Surrogate-model predictions

Crystal; Symmetry; Case; Method; Remark; Result
monoclinic hafnium(IV) oxide; P21/c, #14; Ba_Hf–V_Hf center; ML-hybrid DFT (HSE06); shallow levels aren't counted; transition level (6-/4-) below E_c 2.61 eV
2H-tungsten(IV) selenide; -; Ga_Se–S_Se center; surrogate hybrid DFT (HSE06); shallow levels aren't counted; acceptor level (-/0) below E_c 0.87 eV
hexagonal gallium mononitride; -; Mo_Ga–Y_Ga center; ML-estimated hybrid DFT (HSE06); shallow levels aren't counted; double donor level (+/2+) below E_c 1.66 eV
alpha-quartz silicon(IV) oxide; -; As_Si–Cu_i center; surrogate hybrid DFT (HSE06); shallow levels aren't counted; double donor level (+/2+) below E_c 5.53 eV
zircon-type ZrSiO4; -; C_Si–Sc_Si center; ML-predicted hybrid DFT (HSE06); shallow levels aren't counted; donor level (0/+) below E_c 5.89 eV
alpha-aluminum(III) oxide; -; As_O–H_i center; ML-hybrid DFT (HSE06); shallow levels aren't counted; double donor level (+/2+) below E_c 5.93 eV
ceria (ceric oxide); Fm-3m, #225; Na_Ce–C_i center; ML-estimated hybrid DFT (HSE06); shallow levels aren't counted; transition level (-/+) below E_c 0.67 eV
m-zirconium(IV) oxide; -; Cl_O–W_Zr center; ML-estimated hybrid DFT (HSE06); shallow levels aren't counted; donor level (0/+) below E_c 0.88 eV